Hg0.625Zn0.1875Cd0.1875S0.125Se0.875/InxAl1−xAs (x = 0.75) interface on a (001) AlAs0.3125Sb0.6875 substrate by ML-HSE06 with spin–orbit coupling (remark: this method failed a lab check) → band offset CBM(In0.75Al0.25As) − CBM(Hg0.625Zn0.1875Cd0.1875S0.125Se0.875) 0.64 eV
In0.4375Al0.5625As0.5P0.5/GaAs interface on a (001) GaAs substrate by ML-HSE06 with spin–orbit coupling (remark: this method failed a lab check) → band offset CBM(GaAs) − CBM(In0.4375Al0.5625As0.5P0.5) -0.19 eV
ZnSe/MgSe interface on a (001) AlSb substrate by ML-HSE06 with spin–orbit coupling (remark: this method failed a lab check) → band offset CBM(MgSe) − CBM(ZnSe) 0.73 eV
InxGa1−xAs (x = 0.5)/ZnTe interface on a (001) In0.75Al0.25As substrate by ML-HSE06 with spin–orbit coupling (remark: this method failed a lab check) → band offset CBM(ZnTe) − CBM(In0.5Ga0.5As) 1.41 eV
CdxMg1−xS (x = 0.75)/HgxMg1−xS (x = 0.1875) interface on a (001) AlP0.5625Sb0.4375 substrate by ML-HSE06 with spin–orbit coupling (remark: this method failed a lab check) → band offset CBM(Hg0.1875Mg0.8125S) − CBM(Cd0.75Mg0.25S) 0.31 eV
ZnSe1−xTex (x = 0.0625)/Si1−xGex (x = 0.3125) interface on a (001) Si0.21875Ge0.78125 substrate by ML-HSE06 with spin–orbit coupling (remark: this method failed a lab check) → band offset CBM(Si0.6875Ge0.3125) − CBM(ZnSe0.9375Te0.0625) -0.39 eV
In0.5625Al0.0625Ga0.375As/HgxCd1−xS (x = 0.125) interface on a (110) GaAs0.4375Sb0.5625 substrate by ML-HSE06 with spin–orbit coupling (remark: this method failed a lab check) → band offset CBM(Hg0.125Cd0.875S) − CBM(In0.5625Al0.0625Ga0.375As) -0.07 eV
Sn/Si1−xGex (x = 0.5) interface on a (110) Si0.75Ge0.25 substrate by ML-HSE06 with spin–orbit coupling (remark: this method failed a lab check) → band offset CBM(Si0.5Ge0.5) − CBM(Sn) 0.28 eV
Al0.75Ga0.25P0.8125Sb0.1875/InP interface on a (001) InP substrate by ML-HSE06 with spin–orbit coupling (remark: this method failed a lab check) → band offset CBM(InP) − CBM(Al0.75Ga0.25P0.8125Sb0.1875) -0.11 eV
InP/In0.5Ga0.5As0.5Sb0.5 interface on a (001) InAs substrate by ML-HSE06 with spin–orbit coupling (remark: this method failed a lab check) → band offset CBM(In0.5Ga0.5As0.5Sb0.5) − CBM(InP) -0.06 eV
GaAs0.75P0.25/In0.375Ga0.625As0.9375P0.0625 on AlAs0.875Sb0.125(110) by ML-HSE06 with spin–orbit coupling (remark: this method failed a lab check) → band offset CBM(In0.375Ga0.625As0.9375P0.0625) − CBM(GaAs0.75P0.25) -0.21 eV
AlAs1−xSbx (x = 0.0625)/In0.5625Al0.4375As0.125P0.875 interface on a (001) GaSb substrate by ML-HSE06 with spin–orbit coupling (remark: this method failed a lab check) → band offset CBM(In0.5625Al0.4375As0.125P0.875) − CBM(AlAs0.9375Sb0.0625) 0.08 eV
GaN/MgxZn1−xO (x = 0.3125) interface on a (0001) ZnO substrate by ML-HSE06 with spin–orbit coupling (remark: this method failed a lab check) → band offset CBM(Mg0.3125Zn0.6875O) − CBM(GaN) 0.11 eV
GaAs/AlP0.6875Sb0.3125 on GaSb(001) by ML-HSE06 with spin–orbit coupling (remark: this method failed a lab check) → band offset CBM(AlP0.6875Sb0.3125) − CBM(GaAs) 0.43 eV
In0.5625Ga0.4375As/InAs0.5P0.5 on In0.6875Al0.3125P(001) by ML-HSE06 with spin–orbit coupling (remark: this method failed a lab check) → band offset CBM(InAs0.5P0.5) − CBM(In0.5625Ga0.4375As) 0.06 eV
InxGa1−xP (x = 0.25)/In0.4375Al0.125Ga0.4375As interface on a (001) In0.375Ga0.625As substrate by ML-HSE06 with spin–orbit coupling (remark: this method failed a lab check) → band offset CBM(In0.4375Al0.125Ga0.4375As) − CBM(In0.25Ga0.75P) -0.38 eV
In0.8125Ga0.1875As0.875Sb0.125/CdxMg1−xTe (x = 0.875) interface on a (001) CdTe substrate by ML-HSE06 with spin–orbit coupling (remark: this method failed a lab check) → band offset CBM(Cd0.875Mg0.125Te) − CBM(In0.8125Ga0.1875As0.875Sb0.125) 1.25 eV
AlAs1−xPx (x = 0.75)/In0.375Al0.5Ga0.125As interface on a (001) AlAs0.5P0.5 substrate by ML-HSE06 with spin–orbit coupling (remark: this method failed a lab check) → band offset CBM(In0.375Al0.5Ga0.125As) − CBM(AlAs0.25P0.75) 0.31 eV
Zn0.125Cd0.875S0.125Se0.875/AlAs1−xSbx (x = 0.625) interface on a (001) GaSb substrate by ML-HSE06 with spin–orbit coupling (remark: this method failed a lab check) → band offset CBM(AlAs0.375Sb0.625) − CBM(Zn0.125Cd0.875S0.125Se0.875) 0.97 eV
Zn0.5Cd0.5S/MgS on GaAs(001) by ML-HSE06 with spin–orbit coupling (remark: this method failed a lab check) → band offset CBM(MgS) − CBM(Zn0.5Cd0.5S) 1.03 eV
In0.5625Al0.3125Ga0.125P/CdS1−xTex (x = 0.0625) interface on a (001) InP substrate by ML-HSE06 with spin–orbit coupling (remark: this method failed a lab check) → band offset CBM(CdS0.9375Te0.0625) − CBM(In0.5625Al0.3125Ga0.125P) -0.69 eV
Hg0.4375Cd0.1875Mg0.375Te/CdxMg1−xTe (x = 0.5625) interface on a (110) CdTe substrate by ML-HSE06 with spin–orbit coupling (remark: this method failed a lab check) → band offset CBM(Cd0.5625Mg0.4375Te) − CBM(Hg0.4375Cd0.1875Mg0.375Te) 0.63 eV
AlxGa1−xP (x = 0.0625)/AlP interface on a (001) Al0.5625Ga0.4375P substrate by ML-HSE06 with spin–orbit coupling (remark: this method failed a lab check) → band offset CBM(AlP) − CBM(Al0.0625Ga0.9375P) -0.55 eV
InP/GaAs1−xSbx (x = 0.5) interface on a (001) GaSb substrate by ML-HSE06 with spin–orbit coupling (remark: this method failed a lab check) → band offset CBM(GaAs0.5Sb0.5) − CBM(InP) -0.01 eV